| Compound | Space group | Method | Net moment [μB per atom] |
|---|---|---|---|
| La₄SrO₂N₃ | R-3m | ML-r2SCAN+rVV10 | 0.00 |